Calculated results with some random noise added

{"formula": "monoclinic HfO2", "sg": "P21/c", "case": "In on Hf's site next to In on Hf's site", "xc": "approximate HSE", "binding energy (positive if they attract) (Fermi level at the conduction band's bottom) [eV]": -0.14}